A fitted model's guesses for materials that may not exist (not calculations)

ML-r2SCAN+rVV10 gives a (001)-oriented surface of VCuRb2Se4 (space group #70) an ionisation energy of 4.2 eV.
ML-r2SCAN+rVV10 gives the (0001) surface of Li2MgGe2Te2Se2 (space group R-3m) an ionisation energy of 3.7 eV.